Surrogate-model predictions

4H-SiC, first-neighbour pair formed by the Fe_i defect and the O-on-C substitution / ML-predicted HSE06 / binding energy (attraction positive) for O_C(+1) + Fe_i(0) → O_C–Fe_i(+1) 1.18 eV
β-Ga2O3 in C2/m, nearest-neighbour pair of the Be interstitial and the H_i defect / estimated HSE06 / stabilization energy of the pair in Be_i(0) + H_i(+1) → Be_i–H_i(+1) 0.45 eV
Si3N4 in P63/m, Ti_i carrying total charge +4, β-phase / ML-predicted r2SCAN / rate-limiting migration barrier 0.62 eV
α-quartz SiO2, P_Si-Cu_i pair / ML-predicted HSE06 (remark: shallow levels aren't counted) / +2/0 charge-state transition energy above the VBM 3.85 eV
CuAu-type InGaAs2, single H interstitial as a nearest neighbour of the W-on-In substitution, an ordered alloy / ML-estimated HSE06 / complex binding energy with E_F at mid-gap 0.04 eV
HfZrO4 in Pc, Mg_Zr-Co_i pair, an ordered alloy / ML-predicted HSE06 / binding energy of the +3 complex 1.63 eV
crystalline InGaZnO4, with Ga and Zn ordered in rows, nearest-neighbour pair of B occupying one In site and a single Ta atom replacing Zn / surrogate HSE06 (remark: shallow levels aren't counted) / (+2/+1) level measured from the valence band maximum 2.76 eV
zinc-blende ZnS, +3 state of Sb on interstitial sites / surrogate HSE06 / rate-limiting migration barrier 1.36 eV
B3 AlAs, O_i defect with one Mg atom in place of a host Al atom as its nearest neighbour / ML-estimated HSE06 / energy lowering upon pairing, Mg_Al(-1) + O_i(0) → Mg_Al–O_i(-1) 0.21 eV
wurtzite ZnO, N interstitial next to substitutional N on the O site / surrogate HSE06 / defect-pair binding energy for N_O(-1) + N_i(0) → N_O–N_i(-1) 0.39 eV
corundum (Al2O3), nearest-neighbour pair of interstitial K and Be at an interstitial site / ML-estimated HSE06 / pair binding energy at total charge +1 0.51 eV
Cu2O in Pn-3m, migration of interstitial Zr, cuprite, charge +1 / ML-estimated r2SCAN / migration enthalpy 0.57 eV
wurtzite GaN, Sr-on-Ga substitution directly beside the Li_Ga substitutional defect / ML-HSE06 (remark: shallow levels aren't counted) / transition level above valence band (-2/-3) 2.2 eV
wurtzite AlN, one Mo atom in place of a host Al atom with the Mn_Al substitutional defect as its nearest neighbour / surrogate HSE06 (remark: shallow levels aren't counted) / transition level above valence band (+2/+1) 1.59 eV
zinc-blende GaAs in F-43m, Na on the Ga sublattice and substitutional As on the Ga site on neighbouring sites / ML-estimated HSE06 / pair binding energy at total charge 0 1.31 eV
WC-type TaN, Ga_N with a neighbouring V_N / ML-predicted r2SCAN / migration energy 5.03 eV
HfO2 in Pca21, interstitial Re [+2], polar orthorhombic / ML-estimated r2SCAN / migration enthalpy 2.83 eV
tetragonal SrTiO3, Al_Sr-B_Ti complex / ML-predicted HSE06 / fixed-charge binding energy (q = 0) 0.15 eV
InP in F-43m, Al interstitial in the +1 charge state, zinc-blende / ML-estimated r2SCAN / migration barrier 1.2 eV
monoclinic ZrO2 in P21/c, substitutional phosphorus on the zirconium sublattice next to a hydrogen interstitial / estimated HSE06 / binding energy in the neutral charge state 3.4 eV
bixbyite In2O3 in Ia-3, nearest-neighbor pair of a fluorine interstitial and substitutional strontium on the indium sublattice / surrogate HSE06 / pair binding energy for a Fermi level at the conduction band's bottom 0.11 eV
zinc-blende GaSb, Mg substituting for Ga immediately neighbouring the Se_Sb substitutional defect / ML-predicted HSE06 / pair binding energy at total charge 0 0.71 eV
2H-MoS2 in P63/mmc, nearest-neighbor pair of a Cu interstitial and a V_Mo vacancy / surrogate HSE06 / charge-conserving binding energy for v_Mo(-1) + Cu_i(+1) → v_Mo–Cu_i(0) 1.36 eV
h-BN in P63/mmc, Al_B-Na_i complex / surrogate HSE06 (remark: shallow levels aren't counted) / transition level below conduction band (+1/-1) 1.7 eV
anatase TiO2 in I41/amd, complex of rhenium replacing a titanium atom and a missing oxygen atom / ML-predicted HSE06 (remark: shallow levels aren't counted) / +4/+3 ionization level above the VBM 2.77 eV
germanium, extra, interstitial nickel atom beside an antimony atom occupying a germanium site / ML-predicted HSE06 / Fermi-level-dependent binding energy at mid-gap -0.07 eV
diamond, Sc(C) diffusing via V(C) in the -1 charge state / estimated r2SCAN / kinetic barrier to long-range diffusion 7.95 eV
ZnTe in F-43m, mobile interstitial Ga with charge +3, zinc-blende / ML-predicted r2SCAN / migration energy 1.15 eV
hafnon, HfSiO4, As on Hf's site next to Zn on Si's site / ML-predicted HSE06 / energy released by the reaction As_Hf(-3) + Zn_Si(-2) → As_Hf–Zn_Si(-5) -1.56 eV
rock-salt MgO, nearest-neighbour configuration of interstitial H and one Be atom in place of a host Mg atom / ML-predicted HSE06 / binding energy (positive if they attract) (Be_Mg(0) + H_i(-1) → Be_Mg–H_i(-1)) 1.57 eV
cubic Y2O3, Cu_Y-Sc_Y pair / ML-predicted HSE06 / binding energy with pair and constituents neutral 0.36 eV
wurtzite BeO, diffusing C interstitials with charge 0 / ML-estimated r2SCAN / migration enthalpy 1.62 eV